# Output of a DFT surrogate for known or invented materials

ML-r²SCAN run on Co4AlY8 (P63/mmc) finished: ε_2 at 3 eV excluding the intraband (Drude) term = 12.8
ML-r²SCAN run on CuInO(AsO4) (Pnma), T = 300 K finished: 90% quantile of the κ_L-weighted phonon frequency distribution = 163 1/cm